Approximate values from a learned model (not simulated directly):

With ML-r²SCAN, we obtain for monoclinic CrNb$_{2}$Se$_{4}$ in C2/m a speed of longitudinal sound waves of 4.64 km/s. Calculations on monoclinic C$_{11}$H$_{17}$FO$_{5}$ in P2$_{1}$ with ML-r²SCAN+rVV10 yield an energy of the next conduction band above the lowest one of 0.01 eV. Calculations on cubic Mo$_{3}$Cu in Fm-3m with ML-r²SCAN yield an optical reflectivity R at 450 nm of 60.4 %. Calculations on orthorhombic AgPaVS$_{4}$ in Imma with ML-r²SCAN+rVV10 yield a hole DOS effective mass of 4.4 m_e. With ML-r²SCAN, we obtain for monoclinic LaCuSe$_{2}$ in P2$_{1}$/c an estimated ∂E$_{g}$/∂(ln V) of 0.59 eV. Calculations on orthorhombic LiIn$_{2}$NbN$_{4}$ in Pmn2$_{1}$ with ML-HSE06 yield an estimated smallest valence-to-conduction band separation at the same k-point of 3.25 eV. Calculations on tetragonal Zr$_{4}$Ti$_{6}$Ga$_{6}$Si$_{6}$Ag$_{45}$ in I-4m2 with ML-r²SCAN yield a wavelength of the reflectance dip of 470 nm. Calculations on Zr2CoAs in P21/m with ML-r²SCAN yield a speed of longitudinal sound waves of 5.72 km/s. Calculations on Sc4ZnTe3Se4 in P63/mmc with ML-r²SCAN+rVV10 and r²SCAN yield an average LO phonon energy of 28.6 meV. Calculations on Ti4As5S in C2/m with ML-r²SCAN yield a ρλ along the worst axis of 57 ×10⁻¹⁶ Ω m². With ML-r²SCAN+rVV10, we obtain for orthorhombic TaRhS$_{4}$ in Amm2 a hyperbolic spectral bandwidth Δ(ħω) of 0.000 eV. With ML-HSE06, we obtain for triclinic Mg$_{2}$MnTaO$_{6}$ in P1 an electronic polarizability volume of 13.2 Å³ per formula unit. With ML-r²SCAN shifted to the HSE06 gap, we obtain for trigonal BaAl$_{2}$Ge$_{2}$O$_{8}$ in P-3m1 a direct-transition absorption onset at α = 1 × 10⁴ cm⁻¹ of 6.38 eV. With ML-r²SCAN+rVV10, we obtain for hexagonal Hf$_{3}$Al$_{3}$C$_{5}$(0001) grown on rhombohedral Sb(0001) a work function difference (Hf$_{3}$Al$_{3}$C$_{5}$ minus Sb) of -1.16 eV. Calculations on monoclinic KTlCr$_{6}$O$_{10}$ in Pm with ML-r²SCAN yield a largest phonon band gap of 11 cm⁻¹. With ML-r²SCAN, we obtain for CrOs5Pt6 in Cmmm a resistivity scaling figure of merit ρλ for the best axis of 7.5 ×10⁻¹⁶ Ω m². With ML-r²SCAN+rVV10 with HSE06 band edges, we obtain for a hexagonal NbAu$_{2}$(10-10)/hexagonal SrCuAs(10-10) Schottky contact (remark: this method failed a lab check) an E$_{F}$ − E$_{v}$ at the interface of -0.09 eV. With ML-r²SCAN, we obtain for orthorhombic ScRh$_{6}$Cu in Immm a hyperbolic spectral bandwidth Δ(ħω) of 0.000 eV. With ML-r²SCAN, we obtain for Rh2ZrSb in I4/mmm a perceptual lightness L* of 76.1. With ML-r²SCAN+rVV10 shifted to the HSE06 gap, we obtain for tetragonal CsBe$_{2}$Zn$_{2}$As$_{3}$ in P4mm a RI at 589 nm (along c) of 3.34. With ML-r²SCAN+rVV10, we obtain for Pb3TaF11 in Fmmm an ω$_{max}$ of 628 cm⁻¹. Calculations on amorphous Fe65P15Si13Cu7 with ML-r²SCAN (remark: a learned potential made the glass) yield a bond length averaged over all bonds of 2.554 Å. With ML-r²SCAN, we obtain for triclinic V$_{4}$Ta$_{2}$Nb$_{2}$Mo in P-1 an absorptive part of the interband relative permittivity at 1 eV of 40.0. Calculations on orthorhombic Lu$_{2}$WO$_{6}$ in Pca2$_{1}$ with ML-r²SCAN + spin-orbit coupling yield a magnitude of the conduction-band spin splitting of 27.0 meV. Calculations on tetragonal TaMoCo$_{6}$ in P4/mmm with ML-r²SCAN yield a N(E$_{F}$) of 0.482 per eV per atom. With ML-r²SCAN, we obtain for orthorhombic Ba$_{20}$Sr$_{5}$Zn$_{2}$Ir$_{12}$ in C222$_{1}$ an absorptive part of the interband relative permittivity at 1.5 eV of 14.6. With ML-r²SCAN, we obtain for triclinic Lu$_{3}$In$_{5}$O$_{12}$ in P1 an electronic polarizability volume of 32.8 Å³ per formula unit. With ML-r²SCAN+rVV10, we obtain for hexagonal YBi$_{2}$ in P6$_{3}$/mmc a net spin moment of 0.000 μ_B/atom. With ML-r²SCAN+rVV10, we obtain for tetragonal DyPtCuGe$_{2}$ in P4/nmm (remark: 4f moments left out) an unsigned degree of spin polarisation at E$_{F}$ of 2.4 %. Calculations on monoclinic Zn$_{9}$SnTe$_{3}$O$_{12}$F$_{14}$ in P2/m with ML-r²SCAN + spin-orbit coupling yield a valence-band spin-splitting strength α$_{v}$ of 0.0000 eV Å. Calculations on C16H32CuN14O6 in P-1 with ML-r²SCAN+rVV10 shifted to the HSE06 gap yield an Abbe number V$_{d}$ of 43.7. With ML-HSE06, we obtain for cubic tristrontium tungstate in Pa-3 an electronic polarizability volume of 16.9 Å³ per formula unit.